Estimated by a model fitted to DFT

1. LaInO3(100) with a LaYO3(100) overlayer: surrogate r2SCAN+rVV10 interfacial work of separation 2.68 J m-2